Estimates from a network trained on simulations for materials that may not exist (not simulated directly):

Calculations on an InGaP (50% In)/AlGaAs (62.5% Al) heterostructure on GaAs(001) with ML-HSE06 + SOC (remark: this method failed a lab check) yield a CBM of the second layer relative to the first layer of 0.15 eV.